At the ML-r2SCAN+rVV10 with HSE06 band edges level, the Bi₂In₄S₉ (001)/Si₂N₂O (010) heterointerface shows a valence offset (film less substrate) of 0.6 eV. According to ML-HSE06, triclinic S₂Se₂SnSr₂Zn [P1̄] has a predicted band gap of 2.0 eV. At the ML-r²SCAN level, monoclinic Cd₁₀Cu₄Ga₅LiS₂₀ [P2] shows an electronic permittivity by r2SCAN of 6.4. According to ML-HSE06 with spin–orbit coupling, the GaAs/In₀.₃₇₅Al₀.₅Ga₀.₁₂₅P₀.₉₃₇₅Sb₀.₀₆₂₅ heterojunction (substrate: InP(001)) (remark: this method failed a lab check) has a hole barrier from the first layer into the second of 0.5 eV. At the ML-r2SCAN+U+rVV10 level, triclinic Cl₆LiW [P1] shows a hole mass of 8 m_e. At the ML-r2SCAN+rVV10 level, amorphous La84Sc10Zr6 oxide (remark: a learned potential made the glass) shows a density of 6.0 g/cm³. According to ML-r2SCAN+rVV10, amorphous La54Si34Zr12 oxynitride with 50% N (remark: a learned potential made the glass) has a density of 5.4 g/cm³. According to ML-HSE06, the (2-1-12) surface of YAgThTe4 [P31m] (from the bulk band edges) has an ionization potential of 5.6 eV. According to ML-DD-RSH-CAM, P-site Si (Si_P) in monoclinic CoP₂ [P2₁/c] (remark: further charges may be stable) has a transition level above valence band (+1/0) of 0.1 eV. At the ML-HSEsol level, monoclinic Br₆InK₂La [P2₁/c] shows a static permittivity of 10. At the ML-r2SCAN+rVV10 with HSE06 band edges level, H-site O (O_H) in monoclinic HInP₂S₄ [C2/m] (under the most favorable growth conditions for the defect) (remark: further charges may be stable) shows a formation energy with Fermi level in mid gap of 1.2 eV. At the ML-r2SCAN+rVV10 with HSE06 band edges level, the NaBr (100)/GeCe₂N₄ (111) [Pn3̄m] heterointerface shows a valence offset (film less substrate) of -2.0 eV.